ML-r²SCAN+rVV10 gives the CuInTa2S4 (01-11) surface (P3m1) a surface energy per unit area of 0.8 J/m².
ML-r2SCAN predicts that the KTi(CN2)2 (0001) surface (P-3m1) has a surface energy per unit area of 0.3 J/m².